Surrogate-model predictions

crystal	method	remark	work of separation [J m⁻²]
orthorhombic NiSi(001) deposited on cubic Yb(111)	ML-predicted r2SCAN+rVV10	-	2.81
Fd-3m LiGa(111) on Pm-3m FeRh(111)	ML-predicted r2SCAN+rVV10	-	2.62
CoAl(110) bonded to Sr-ended SrHfO3(101)	ML-predicted r2SCAN+rVV10	this method failed a lab check: a work of adhesion's change between two substrates	1.24
orthorhombic NaMgF3(010) deposited on orthorhombic Ba3GeO(010)	ML-predicted r2SCAN+rVV10	-	0.85